- Y₄Co₃B₆RhO₂₁ (I-42m): ML-HSE06, on the structure from r2SCAN+U, of the electrons alone, at long wavelengths optical anisotropy Δn 0.05